Machine-learning estimates for materials that may not exist:

Formula  Space group  Case  Theory  Remark  Result
amorphous As14Ge9Si10S67  -  -  ML-r2SCAN+D3  a learned potential made the glass  per-atom formation energy -0.29 eV atom⁻¹
tetragonal Al2Y2In  P4/mbm  -  ML-r²SCAN  -  ħω_p 3.32 eV
InP  F-43m  In on P's site  ML-r2SCAN with HSE06 band edges  further charges may be stable  (0/−1) defect level above the top of the valence band 0.99 eV
amorphous Ti53Hf47 oxide  -  -  ML-r2SCAN with HSE06's shift  a learned potential made the glass; this method failed a lab check  predicted Tauc gap 4.16 eV
cubic GeZnSn  F-43m  neutral Zn vacancy, in the zinc-rich limit  ML-r²SCAN  -  formation enthalpy 0.36 eV
Ba3YRhS6  R-3c  -  ML-r2SCAN+rVV10  -  effective mass (holes) 1.88 m₀
amorphous (SiO2)0.615(Al2O3)0.118(TiO2)0.201(B2O3)0.065  -  -  ML-r2SCAN+rVV10  a learned potential made the glass  energy of formation ΔE_f -3.00 eV atom⁻¹
rhombohedral Al2Au4CuCa  R-3m  -  ML-r²SCAN  -  predicted electronic band gap 0.00 eV